At the ML-HSE06 hybrid DFT level, a-Si0.78Y0.16Sr0.06O1.52N0.23 (remark: a learned potential made the glass) shows a predicted bandgap with tail states of 4.9 eV.

According to ML-r2SCAN meta-GGA, amorphous Fe73B9Si8P10 (remark: a learned potential made the glass) has a dens. of 7.0 g/cm3.

According to ML-r2SCAN meta-GGA, Ba2Al2O5 (space group Imma) has a formation energy from the elements of -3.1 eV/atom.

At the ML-r2SCAN meta-GGA level, CdTeSe3 (space group No. 161) shows a formation energy from the elements of -0.2 eV/atom.

According to ML-r2SCAN+rVV10, a (110) slab of vanadia (space group No. 135) has a surface energy per unit area of 0.4 J m-2.

According to ML-r2SCAN+rVV10 with HSE06 band edges, P4mm BaTiO3(100) on I4/mmm OsAl2(101) has a valence-band edge of BaTiO3 above that of OsAl2 of -3.2 eV.

According to ML-r2SCAN meta-GGA, CsScSi2O6 (space group C2/c) has a κL (avg., isotopically pure, 300 K, r2SCAN-BTE) of 6 W/m·K.

At the ML-r2SCAN+rVV10 with HSE06 band edges level, Ag(110) (Fm-3m) on a SrSiO3(10-1) (C2/c) substrate (remark: this method failed a lab check) shows an n-type barrier height of 2.1 eV.